Approximate values from a learned model for materials that may not exist (not first-principles results).

Within ML-r²SCAN, tetragonal intermetallic BaZnRhGa₂ (P4/mmm) is found to have a ν of 0.278.
Within ML-r²SCAN, rhombohedral potassium antimony hexafluoride (R3̄) is found to have a zero-point vibrational energy of 51.6 meV atom⁻¹.
Within ML-r2SCAN+rVV10, tetragonal AsCsNa₂S₄ (P4̄2₁c) is found to have a mh* (ab plane) of 2.55 mₑ.
Within ML-r²SCAN, CaNH (Pnma) is found to have a bulk/shear modulus ratio of 1.50.
monoclinic titanium zinc telluride Ti₃ZnTe₆ (Cm) was studied in ML-r²SCAN, where its Debye velocity equals 2.27 km/s.
rhombohedral Ag₆CuFe₂NiOs₂Y₆ (R3m) was studied in ML-r²SCAN, where its cohesive energy of the solid equals 4.43 eV atom⁻¹.
Cu3Ni2Ir (P4/mmm) was studied in ML-r²SCAN, where its hydrostatic bulk modulus equals 204 GPa.
tetragonal strontium yttrium cobalt phosphide SrY₂CoP₃ (P4/nmm) was studied in ML-r2SCAN+rVV10, where its Debye velocity equals 3.53 km/s.
amorphous Si44Y33Cu23 oxide was studied in ML-r2SCAN+rVV10 (remark: a learned potential made the glass), where its avg. bond length equals 2.025 angstrom.
orthorhombic nickel(II) niobate (C222₁) was studied in ML-r²SCAN, where its largest electromechanical coupling k_t² equals 0.09 %.
Within ML-r²SCAN, orthorhombic BrF₆Sc (Cmcm) is found to have a cohesive energy of the solid of 3.90 eV atom⁻¹.
Within ML-r2SCAN+U, rhombohedral lanthanum vanadium trioxide (R3̄) is found to have a glass limit of κ_lat of 1.18 W/mK.